| crystal | symmetry | system | functional | remark | result |
|---|---|---|---|---|---|
| Ag₄InGa₂ | Cmmm, #65 | - | ML-r2SCAN meta-GGA | - | Drude plasma frequency 6.8 eV |
| ZnSe/HgZnS (Hg content 12.5%) interface on GaAs(001) | - | - | ML-HSE06 + SOC | this method failed a lab check | E_c(Hg₀.₁₂₅Zn₀.₈₇₅S) - E_c(ZnSe) -0.2 eV |
| TiPoO₄ | C2/c, #15 | (121̄)-oriented surface | ML-r2SCAN meta-GGA | - | surface energy γ 0.7 J m⁻² |
| Mn3Zn2O4F2 | I4/mmm | - | ML-r²SCAN+U | - | predicted band-gap energy 1.2 eV |
| BaCdOS | Cmcm, #63 | - | ML-r2SCAN meta-GGA | without LO-TO splitting | top zone-centre optical mode 527 1/cm |
| Sn₀.₃₁Ge₀.₁₅Te₀.₅₄ glass | - | - | ML-r²SCAN+rVV10 | a learned potential made the glass | E_form -0.1 eV per atom |
| ZnMgS (Zn content 6.25%)/GaP interface on GaP₀.₇₅Sb₀.₂₅(001) | - | - | ML-HSE06 + SOC | this method failed a lab check | E_v(Zn₀.₀₆₂₅Mg₀.₉₃₇₅S) - E_v(GaP) -2.0 eV |
| Ti₀.₇₇Nb₀.₁₅Si₀.₀₈O₂.₀₇₅ glass | - | - | ML-r²SCAN with HSE06's shift | a learned potential made the glass; this method failed a lab check | predicted Tauc-plot optical bandgap 4.1 eV |
| copper metasilicate (CuSiO₃) | P6̄2m, #189 | (101̄0)-oriented surface | ML-r²SCAN+U+rVV10 | - | VBM depth below vacuum 7.0 eV |
| amorphous Si45Mg32O14Sr9 oxynitride with 37% N | - | - | ML-HSE06 hybrid DFT | a learned potential made the glass | predicted band gap including tail states 4.2 eV |
| CeIr₃C | Pm3̄m, #221 | - | ML-r2SCAN meta-GGA | - | Drude plasma frequency 3.0 eV |
| Sr₂CaZnSb₂O₉ | Cm, #8 | - | ML-r2SCAN meta-GGA | without LO-TO splitting | top zone-centre optical mode 757 1/cm |
| WN on amorphous SiO2 | - | - | ML-r2SCAN meta-GGA | a learned potential made the glass; this method failed a lab check | metal gate effective work function 4.2 eV |
| amorphous Al67C33 at 2.555 g/cm³ | - | - | ML-r2SCAN meta-GGA | a learned potential made the glass | total dielectric constant (electronic + ionic) 16 |
| amorphous Hf62Lu38 oxide | - | - | ML-r²SCAN+rVV10 | a learned potential made the glass | E_form -3.8 eV per atom |
| Ca₂Sr[B(OH)₄]₂(OH)₄ | P1̄, #2 | - | ML-r²SCAN+rVV10 | - | E_f -1.9 eV per atom |